A fitted model's guesses for materials that may not exist (not simulated directly)

crystal  symmetry  case  method  surface energy per unit area [J/m^2]
La8Ta7VO32  P2  (100) surface  ML-r2SCAN+rVV10  1.1